Estimates for ideal, clean interfaces

## Cmcm ScGe(010) covered by Pm-3m TmMg(110)
surrogate r2SCAN+rVV10 results
ideal work of separation: 1.87 J/m2

## Pnnm CaCl2(100) covered by Fm-3m LaTe(100)
surrogate r2SCAN+rVV10 results
remark: this method failed a lab check: work of separation
ideal work of separation: 0.32 J/m2